| compound | symmetry | functional | bandwidth of the spin-wave dispersion [meV] |
|---|---|---|---|
| Cu3NbMg3Hf5 | Cmmm, orthorhombic | ML-r²SCAN | 152 |